Machine-learning estimates, not calculations

We ran ML-HSE06 hybrid DFT on a nearest-neighbor Hf_Ga–Cl_i pair in gallium arsenide (GaAs) and found that its binding energy (isolated defects minus complex) for Fermi level at the valence band maximum is 0.04 eV.